These calculated values have been blurred a little, so none is exact

approximate hybrid DFT (HSE06) gives the scandium-silicon pair (Sc$_\text{Hf}$–Si$_\text{Hf}$) in orthorhombic hafnium oxide (HfO$_2$) (space group Pca2$_1$) (remark: the host may rearrange around Sc_Hf–Si_Hf(+1); the host may rearrange around Sc_Hf–Si_Hf(+2)) a transition level above valence band (+2/+1) of 1.21 eV.

approximate hybrid DFT (HSE06) gives Be on Ga's site next to interstitial H in wurtzite GaN (space group P63mc) a binding energy (positive if they attract) (Be_Ga(-1) + H_i(+1) → Be_Ga–H_i(0)) of 2.09 eV.

approximate DFT (r2SCAN) predicts that hydrogen diffusing interstitially in rhombohedral alumina (Al$_2$O$_3$) (space group R$\bar{3}$c) (corundum, singly positive) has a migration barrier (in all three dimensions) of 0.83 eV.

approximate DFT (r2SCAN) predicts that sulfur diffusing interstitially in hexagonal silicon carbide (SiC) (space group P6$_3$mc) (4H, doubly positive, unpaired electrons: 2) (remark: The search reached its limit of time before it had tried every likely hop, so a lower path is likelier than usual; In r2SCAN, with 0 unpaired electrons, a form that isn't compact lies up to 1.0 eV below the one that the barrier counts from; In r2SCAN, in the spin of this record, a form with the displaced host atom further from the guest, or the host further rearranged, lies up to 0.4 eV below the lowest compact form; If the spin changes on the way, to 0 unpaired electrons, the barrier in r2SCAN could be as low as 2.37 eV; If the spin changes on the way, to 0 unpaired electrons, the barrier in HSE06 could be as low as 2.30 eV) has a migration barrier (within the (0 0 1) plane) of 2.95 eV.